InPt3Cu intermetallic (space group C2/c) / ML-DFT (r2SCAN) / highest plasma frequency: 6.03 eV
Ba7Sr7Al3Ni3 intermetallic (space group P6_422) / ML-DFT (r2SCAN) / highest plasma frequency: 1.33 eV
Sr2YZr12Ag3Ir3 (space group Cmmm) / ML-DFT (r2SCAN) / highest plasma frequency: 3.02 eV
lanthanum zinc germanide (La2ZnGe3) (space group Pmm2) / ML-DFT (r2SCAN) / highest plasma frequency: 3.68 eV
titanium indium sulfide (TiInS2) (space group P2_1/m) / ML-DFT (r2SCAN) / highest plasma frequency: 4.18 eV
Rb6YbNbZn6Pd6 (space group Immm) / ML-DFT (r2SCAN) / highest plasma frequency: 2.44 eV
Ca8Au3 (space group P-1) / ML-DFT (r2SCAN) / highest plasma frequency: 2.85 eV
titanium niobium nitride (Ti2NbN2) (space group I4_1md) / ML-DFT (r2SCAN) / highest plasma frequency: 4.83 eV